Estimated by a model fitted to DFT

According to ML-predicted HSE06, P on O's site next to Se on O's site in beta-Ga2O3 in C2/m has a pairing energy (neutral pair from neutral constituents, positive means attraction) of 0.37 eV.
According to ML-HSE06, a carbon dopant on a nitrogen site adjacent to a zinc dopant on a silicon site ($\mathrm{C_{N}}$–$\mathrm{Zn_{Si}}$) in Si$_{2}$N$_{2}$O in Cmc2$_{1}$ has a pairing energy (Fermi energy at mid-gap, positive means attraction) of -0.64 eV.
At the ML-estimated HSE06 level, Mn on Al's site next to interstitial N in wurtzite AlN in P63mc shows a pairing energy (($\mathrm{Mn_{Al}}$-$\mathrm{N_{i}}$)[2+] from $\mathrm{Mn_{Al}}$[+] + $\mathrm{N_{i}}$[+], positive means attraction) of 0.35 eV.
According to ML-predicted HSE06, a beryllium dopant on a zirconium site adjacent to a vacancy on the oxygen sublattice ($\mathrm{Be_{Zr}}$–$\mathrm{V_{O}}$) in monoclinic ZrO$_{2}$ has a pairing energy (($\mathrm{Be_{Zr}}$-$\mathrm{V_{O}}$)[−] from $\mathrm{Be_{Zr}}$[2−] + $\mathrm{V_{O}}$[+], positive means attraction) of 1.12 eV.
According to ML-estimated HSE06, Zr on W's site next to interstitial N in 2H-WS2 in P63/mmc has a pairing energy (neutral pair from neutral constituents, positive means attraction) of 1.58 eV.
According to ML-predicted HSE06, manganese in an interstitial position adjacent to nickel in an interstitial position ($\mathrm{Mn_{i}}$–$\mathrm{Ni_{i}}$) in sphalerite-type CdTe has a pairing energy (($\mathrm{Mn_{i}}$-$\mathrm{Ni_{i}}$)[2+] from $\mathrm{Mn_{i}}$[+] + $\mathrm{Ni_{i}}$[+], positive means attraction) of 0.03 eV.
According to ML-predicted HSE06, a vacancy on the copper sublattice adjacent to vanadium in an interstitial position in Cu$_{2}$O in Pn-3m has a pairing energy (neutral pair from neutral constituents, positive means attraction) of 3.47 eV.
According to ML-estimated HSE06, the copper–vacancy pair moving on the carbon sublattice in C in Fd-3m (diamond-cubic, q = 0) has a migration barrier of 7.78 eV.
According to ML-HSE06, a vacancy on the indium sublattice adjacent to a vacancy on the indium sublattice ($\mathrm{V_{In}}$–$\mathrm{V_{In}}$) in cubic In$_{2}$O$_{3}$ has a pairing energy (neutral pair from neutral constituents, positive means attraction) of 1.31 eV.
According to ML-estimated HSE06, a germanium dopant on a tin site adjacent to a silicon dopant on an oxygen site ($\mathrm{Ge_{Sn}}$–$\mathrm{Si_{O}}$) in romarchite (SnO) has a pairing energy (($\mathrm{Ge_{Sn}}$-$\mathrm{Si_{O}}$)[0] from $\mathrm{Ge_{Sn}}$[0] + $\mathrm{Si_{O}}$[0], positive means attraction) of 0.54 eV.
At the estimated HSE06 level, a phosphorus dopant on a silicon site adjacent to a rhenium dopant on a silicon site ($\mathrm{P_{Si}}$–$\mathrm{Re_{Si}}$) in zircon (ZrSiO$_{4}$) (remark: shallow levels aren't counted) shows a (2+/+) defect level above the top of the valence band of 3.98 eV.
According to estimated HSE06, a bromine dopant on an oxygen site adjacent to a vacancy on the oxygen sublattice ($\mathrm{Br_{O}}$–$\mathrm{V_{O}}$) in α-Al$_{2}$O$_{3}$ in R-3c has a pairing energy (Fermi energy at the valence band edge, positive means attraction) of -0.31 eV.